Estimates, from a fitted model

Columns: ML-estimated heat conductivity [W/(m K)]; ML-estimated rigidity modulus [GPa]; ML-estimated Young's modulus [GPa]; ML-estimated volume per atom V₀ [Å³]; ML-estimated energy of formation [eV/atom]
Ba2 Ge1 S2 Te2, 0.9 15 37 31.7 -1.47
Ca₀.₉₄Sn₀.₀₆S, 5.7 41 100 23.1 -2.35
Zn3Cd3Si3As8, 2.1 34 90 22.3 -0.23
Ge1 In5 Na3 Se12 Zn1, 1.0 12 31 28.0 -0.78
Al1 Bi3 O10 Sr4, 1.2 35 90 16.31 -2.40
CuAl₀.₉Sn₁.₁S₄, 1.4 33 80 19.57 -0.78
O12 Rb1 Ti2 V3, 2.3 38 100 14.22 -2.71
Ga1.3Sb0.7Se0.03, 14 25 66 23.7 -0.13